Estimated by a model fitted to DFT

cubic NdPt$_2$ (110)/tetragonal Mo$_2$N (100) stack by surrogate r2SCAN+rVV10 -> interface separation energy 3.08 J/m2
tetragonal Sn (101)/cubic BAs (111)B stack by surrogate r2SCAN+rVV10 (remark: this method failed a lab check: work of separation) -> interface separation energy 1.64 J/m2
hexagonal KSnAs (10-10)/cubic AlAs (100) stack by surrogate r2SCAN+rVV10 -> interface separation energy 0.83 J/m2
cubic TmIn$_3$ (110)/cubic ZrB$_{12}$ (110) stack by surrogate r2SCAN+rVV10 -> interface separation energy 2.59 J/m2
cubic YP (100)/cubic YPt$_3$ (110) stack by surrogate r2SCAN+rVV10 -> interface separation energy 3.16 J/m2
orthorhombic Ta$_3$S$_2$ (010)/trigonal Si$_3$N$_4$ (10-10) stack by surrogate r2SCAN+rVV10 (remark: this method failed a lab check: work of separation) -> interface separation energy 1.27 J/m2
tetragonal WSi$_2$ (101)/orthorhombic PdP$_2$O$_6$ (010) stack by surrogate r2SCAN+rVV10 (remark: this method failed a lab check: work of separation) -> interface separation energy 1.1 J/m2
P21212 Pd7Se4(100) on Cmcm Y3Ge4(001) by surrogate r2SCAN+rVV10 -> interface separation energy 2.93 J/m2